These calculated values have been blurred a little, so none is exact

With approximate HSE06, we obtain for a complex of a La_Hf substitution and a H interstitial in HfO2 (space group Pca21) a transition level above valence band (+1/0) of 0.52 eV.